Cu2MgSiTeSe3 (space group Cm, monoclinic), F_Se defect, defect formation energy minimized over growth conditions
functional: ML-r2SCAN with HSE06 band edges
remark: further charges may be stable
midgap formation energy: 2.14 eV

PbThI6 (space group P-31c), interstitial Ni
functional: an ML model of the study of a defect (r2SCAN+rVV10, against HSE06's band edges)
remark: further charges may be stable
defect formation enthalpy at mid-gap E_F under the growth conditions most favourable to the defect: 1.32 eV

B3As2P (space group Cmc2_1), copper-for-boron substitution
functional: an ML model of the study of a defect (r2SCAN, against HSE06's band edges)
remark: further charges may be stable
defect formation enthalpy at mid-gap E_F under the growth conditions most favourable to the defect: 2.17 eV

Cd4BeSe5 (space group I-4, tetragonal), In_Cd defect, defect formation energy minimized over growth conditions
functional: ML-r2SCAN+rVV10 with HSE06 band edges
remark: further charges may be stable
midgap formation energy: -0.30 eV

LiSi2N3 (space group Cmc21), Mn on Li's site, in the growth that favours it most
functional: ML-r2SCAN with HSE06 band edges
remark: further charges may be stable
midgap formation energy: 1.09 eV

LiNbS2 (space group P63/mmc), interstitial Pt
functional: an ML model of the study of a defect (r2SCAN+rVV10, against HSE06's band edges)
remark: further charges may be stable
defect formation enthalpy at mid-gap E_F under the growth conditions most favourable to the defect: 3.57 eV

InGaAl2Sb4 (space group P-42m, tetragonal), v_In defect, defect formation energy minimized over growth conditions
functional: ML-r2SCAN+rVV10 with HSE06 band edges
remark: further charges may be stable
midgap formation energy: 2.28 eV

Li2ZnGeS4 (space group I-4, tetragonal), Sb_Ge defect, defect formation energy minimized over growth conditions
functional: ML-r2SCAN with HSE06 band edges
remark: further charges may be stable
midgap formation energy: 1.04 eV

SrGaTaO5 (space group C2/c, monoclinic), H_i defect, defect formation energy minimized over growth conditions
functional: ML-r2SCAN with HSE06 band edges
remark: further charges may be stable
midgap formation energy: 0.31 eV

Rb3GePSe7 (space group P-1, triclinic), Cl_Se defect, defect formation energy minimized over growth conditions
functional: ML-r2SCAN+rVV10 with HSE06 band edges
remark: further charges may be stable
midgap formation energy: 1.06 eV

Cu2ZnSnS4 (space group I-42m), Fe on S's site, in the growth that favours it most
functional: ML-r2SCAN with HSE06 band edges
remark: further charges may be stable
midgap formation energy: 2.20 eV

ordered In0.25Al0.75P (space group P-43m, cubic), Pd_In defect
functional: an ML model of the study of a defect (r2SCAN, against HSE06's band edges)
remark: further charges may be stable
defect formation enthalpy at mid-gap E_F under the growth conditions most favourable to the defect: 2.37 eV

Ca2NbO2(SeO3)2Cl (space group C2/c, monoclinic), Sn_Nb defect, defect formation energy minimized over growth conditions
functional: ML-r2SCAN with HSE06 band edges
remark: further charges may be stable
midgap formation energy: 0.44 eV

ScAs (space group F-43m, cubic), Cu_Sc defect
functional: an ML model of the study of a defect (r2SCAN+rVV10, against HSE06's band edges)
remark: further charges may be stable
defect formation enthalpy at mid-gap E_F under the growth conditions most favourable to the defect: 1.57 eV

Mg2HgCdSe4 (space group I-42m, tetragonal), Gd_Cd defect, defect formation energy minimized over growth conditions
functional: ML-r2SCAN+rVV10 with HSE06 band edges
remark: further charges may be stable
midgap formation energy: 0.71 eV

ordered BeSe0.25Te0.75 (space group Pmn2_1, orthorhombic), Br_i defect
functional: an ML model of the study of a defect (r2SCAN, against HSE06's band edges)
remark: further charges may be stable
defect formation enthalpy at mid-gap E_F under the growth conditions most favourable to the defect: 3.94 eV